Machine-learning estimates, not calculations

Crystal, Symmetry, Case, Functional, Result
SiC, P63mc, "interstitial Fe diffusion, 4H, charge +1", ML-r2SCAN, kinetic barrier to long-range diffusion 2.35 eV
Si, Fd-3m, "Cr(i) [+1], diamond-cubic", ML-estimated r2SCAN, migration barrier 0.73 eV
HfO2, P21/c, "Pd migration by the interstitial mechanism, monoclinic, charge +2", surrogate r2SCAN, migration barrier 3.73 eV
Al2O3, -, "Fe_Al–V_Al complex in charge state -2, θ-phase", ML-HSE06, energy barrier for diffusion (excluding formation) 2.8 eV
ZrO2, -, "vacancy-assisted C on Zr sites (with V_Zr) with charge -4, tetragonal", ML-predicted HSE06, diffusion barrier 2.5 eV
W, Im-3m, "vacancy-mediated Te_W (V_W partner), bcc", ML-predicted r2SCAN, activation energy for migration 2.26 eV
HfSiO4, I41/amd, "diffusing Zn interstitials, q = +1, zircon-type", ML-predicted r2SCAN, rate-limiting migration barrier 0.15 eV
Si3N4, P63/m, "S_N–V_N pair [0], β-phase", ML-estimated r2SCAN, migration barrier 5.33 eV